PdAl (P4/mmm), (110) surface | ML-RPBE | energy of sulfur adsorption with the revised Perdew–Burke–Ernzerhof (RPBE) functional -1.05 eV
FeIrRh2Zr2 (#74) | ML-DFT (r2SCAN) | formation energy per atom -0.71 eV/atom
NNi14Al (Amm2) | ML-DFT (r2SCAN) | Drude plasma frequency 3.30 eV
CsSb2Se4 (#2), neutral Sb vacancy defect (Vac_Sb), in the antimony-rich limit | ML-r²SCAN+rVV10 | E_f 1.90 eV
BaO6PtSe (#149) | ML-DFT (r2SCAN) | electron band mass 1.56 m0
InLa4Zn2 (#12) | ML-DFT (r2SCAN) | predicted E_g 0.00 eV
Sb2SrZn2 (#164) | ML-DFT (r2SCAN) | rigidity modulus 21.4 GPa
glassy SiO2–Al2O3–B2O3 (79.5 mol% SiO2, 15.7 mol% Al2O3, 4.8 mol% B2O3) | ML-r²SCAN+rVV10 (remark: a learned potential made the glass) | density (d) 2.30 g cm⁻³